Surrogate-model predictions

Pt-terminated PtCoO2(0001) (delafossite structure) with a Sn(100) overlayer was studied in ML-r2SCAN+rVV10 (remark: this method has passed no lab check, and failed one on pairs that react), where its work of separation equals 4.09 J/m2.
cubic ZrIr3(100)/tetragonal ZnIn2Se4(100) was studied in ML-r2SCAN+rVV10 (remark: this method failed a lab check: work of separation), where its work of separation equals 2.7 J/m2.
Within ML-r2SCAN+rVV10, BeAl2O4(101) (olivine structure) with a Ni(001) overlayer (remark: this method failed a lab check: a work of adhesion's change between two substrates) is found to have a work of separation of 1.58 J/m2.
W(110) [Pm-3n]/cubic KI(110) was studied in ML-r2SCAN+rVV10 (remark: this method failed a lab check: work of separation), where its work of separation equals 0.81 J/m2.